Estimates, from a fitted model

Columns: ML-estimated index of refraction; ML-estimated thermal conductivity [W/(m K)]; ML-estimated optical dielectric constant; ML-estimated bandgap [electron-volts]; ML-estimated bulk modulus [GPa]
indium telluride chloride (P2₁/c, No. 14) = 2.45 1.03 5.7 2.39 20.1
LuAl₃La₄O₁₂ = 2.06 3.95 4.2 6.03 178
K₂TeH₁₀P₂O₁₄ = 1.52 1.09 2.3 5.27 29.4
Zn₆Sr₂GeN₆ = 2.58 2.86 6.3 1.88 119
SrKF₃ = 1.38 3.16 1.9 10.26 43.7
NaGdGe₃O₈ = 1.76 2.21 3.2 4.70 89
La3Yb13O24 = 1.96 3.35 3.8 4.50 144
OCl₂ = 1.91 2.39 3.8 2.77 8.8
CdBa₂F₆ = 1.52 1.85 2.3 7.16 58
PdK₂S₂N₄O₈ = 1.61 2.09 2.6 2.42 18.5
CuCSO = 2.17 2.21 4.5 2.94 26.1
O7P2Rb2Zn = 1.55 1.36 2.4 6.66 40.4
KH₂AsS₄ = 1.98 1.33 3.9 3.01 15.0
KSb3CuO9 = 1.92 3.87 3.6 2.58 102
SrHfSi2O7 = 1.71 2.61 3.0 6.92 127
Mn₂Sr₃Na₂P₆O₂₁ = 1.62 1.63 2.7 5.23 70